Output of a DFT surrogate for possibly hypothetical materials (not simulated directly)

Q: What does ML-DFT (r2SCAN) give for hexagonal Rh₅Au (space group P-62m)?
A: The Drude plasma frequency is 5.64 eV.

Task: estimate the ML-DFT (r2SCAN) result for monoclinic Sr₃CdO₄ (space group Cc).
Answer: ion-clamped dielectric constant (r²SCAN) 3.83